# Neural-network predictions for possibly hypothetical materials (not calculations)

| crystal | symmetry | case | functional | remark | result |
|---|---|---|---|---|---|
| β-Al0.25In0.25Ga1.5O3/β-Ga1.75In0.25O3 interface on β-Al0.5Ga1.5O3(001) | - | - | an ML model of a dielectric-dependent hybrid + SOC | this method failed a lab check | CBM of β-In0.25Ga1.75O3 relative to β-Al0.25In0.25Ga1.5O3 -0.18 eV |
| H10C12N2O3 | P-1 | - | ML-r2SCANh | - | total (electronic + ionic) dielectric constant 4.04 |
| MgCdO2 | Pmc21 | neutral Mg vacancy, Mg-rich | ML-r²SCAN | - | formation enthalpy 9.26 eV |
| amorphous Be0.9Zr0.1O1.1/4H-SiC gate stack | - | - | ML-r2SCAN with hybrid band edges | a learned potential made the glass; this method failed a lab check | conduction band offset (Be0.9Zr0.1O1.1 relative to 4H-SiC) 1.67 eV |
| YReB2 | P-3m1 | - | ML-r²SCAN | - | bulk elastic modulus 193 GPa |
| tetragonal BaWO4(001)/tetragonal ZrO2(001) heterojunction | - | - | ML-r2SCAN+rVV10 with HSE06 band edges | - | VBM of BaWO4 relative to ZrO2 -0.29 eV |
| MnTl4Ga6TeS11 | P-1 | - | ML-vdW-DF-cx | - | predicted E_gap 1.30 eV |
| Sc3AlTe6 | R3 | neutral Al vacancy, Al-rich | ML-r²SCAN | - | formation enthalpy 2.41 eV |
| amorphous Ti62Zr28Al10 oxide | - | - | ML-r2SCAN+rVV10 | a learned potential made the glass | tensile modulus 131 GPa |
| In(101) on a rock salt-structured VN(110) substrate | - | - | ML-r2SCAN+rVV10 | this method failed a lab check | ideal work of separation 1.87 J m-2 |
| SbLaO4 | I41/amd | at 300 K | ML-r²SCAN | - | phonon thermal conductivity of the isotopically pure crystal 7.7 W/m·K |
| SrNbV2O8 | P-3m1 | neutral v_{O} defect, O-rich | ML-r²SCAN | - | formation enthalpy 4.77 eV |
| Sb | R-3m | Sc in dilute solid solution | ML-r2SCAN+rVV10 | - | solution energy E_sol (elemental solute reference) -0.68 eV |
| Bi4Se | P-421c | (101) surface | an ML model of the study of adsorption in HSE06 (starting from r2SCAN's structures) | - | C adsorption energy (HSE06) 4.51 eV |
| TiCr2/AlAs(001) stack | - | - | ML-r²SCAN | - | interface energy 0.66 J m-2 |
| Ca2SnO4 | Fd-3m | Ca–Sn exchange defect, charge: 0 | ML-r²SCAN | - | energy required to interchange two atoms on nearby lattice sites 2.44 eV |
| CsNaZrS3 | Cmcm | (010) surface | ML-r2SCAN+rVV10 | - | surface energy 0.31 J m-2 |
| single-layer BiOBr/AuAl2(111) interface | - | - | ML-r2SCAN+rVV10 with HSE06 band edges | this method failed a lab check | Φ_Bn -0.49 eV |
| amorphous Al2O3–SiO2–P2O5 (37.1 mol% Al2O3, 57.1 mol% SiO2, 5.7 mol% P2O5) | - | - | ML-r²SCAN | a learned potential made the glass | ε(0) 5.58 |
| Sr2Bi2S5 | C2/m | - | ML-r2SCAN+rVV10 | - | bulk elastic modulus 47.5 GPa |
| Hf4Si3AsTe4 | P-42m | neutral V_{Si} defect, Si-rich | ML-r²SCAN | - | formation enthalpy 2.12 eV |
| amorphous Hf0.82Zr0.18O0.35N1.1 | - | - | ML-r2SCAN+rVV10 | a learned potential made the glass | gravimetric density 9.44 g/cm3 |
| CaSc4Nb8Bi2O23 | P-1 | - | ML-r2SCAN, quasi-harmonic to first order | - | r²SCAN orientation-averaged coefficient of linear thermal expansion at room temperature 5.6 ppm/°C |
| amorphous Ge24Si26Se50 (at.%) | - | - | ML-r2SCAN with HSE06's shift | a learned potential made the glass; this method failed a lab check | predicted optical band gap E_g from the Tauc plot 1.35 eV |
| SiMo6Se8 | P1 | - | ML-r²SCAN | - | G-modulus 24.0 GPa |
| amorphous SiO2–TiO2–Sc2O3 (45 mol% SiO2, 36.7 mol% TiO2, 18.3 mol% Sc2O3) | - | - | ML-r2SCAN+rVV10 | a learned potential made the glass | gravimetric density 3.20 g/cm3 |
| ScWMn2(221) | Fm-3m | - | ML-r²SCAN | - | work function φ 3.52 eV |
| amorphous Si65P20B15 oxide | - | - | ML-r2SCAN+rVV10 | a learned potential made the glass | gravimetric density 2.24 g/cm3 |
| C13H12O3 | P21 | - | ML-r2SCAN+rVV10 | - | electron band mass 7.5 mₑ |
| Ni(HSO3)2·2H2O | P21/c | - | ML-r2SCAN+U+rVV10 and HSE06 | - | optical dielectric constant 2.53 |
| BaAu3AgB | P6/mmm | (0001) surface | ML-r²SCAN | - | ΔE_ads(CO) at the r²SCAN level -0.70 eV |
| SrZr4(AsO4)6 | R-3 | Au_{Sr} defect | ML-r2SCAN with HSE06 band edges | further charges may be stable | trap level E_t − E_v (-1/0) 2.95 eV |